ordered Sr3Ce2Hf0.5Zr0.5P6 (P3, #143)
functional: ML-r2SCAN+rVV10 shifted to the HSE06 gap
birefringence Δn at 589 nm: 0.48